These calculated values have been blurred a little, so none is exact

monoclinic HfO2 (P21/c), Mg atom occupying a Hf site paired with interstitial Li / approximate HSE06 (remark: the host may rearrange around Mg_Hf–Li_i(+1)) / ε(+1/-1) − E_V 0.66 eV
monoclinic ZrO2, Nb in place of one Zr atom next to Si replacing a Zr atom / approximate HSE06 / location of ε(0/-1) above the valence band edge 4.59 eV